{"formula": "orthorhombic BaSrGa2O5", "sg": "Pbca", "xc": "ML-DFT (r2SCAN)", "isotopically pure average lattice thermal conductivity at room temperature (r2SCAN, BTE) [W/(m·K)]": 1.90}